Surrogate-model predictions

crystal; theory; work of separation [J/m²]
cubic La(100) on Ta(110); surrogate r²SCAN+rVV10; 2.7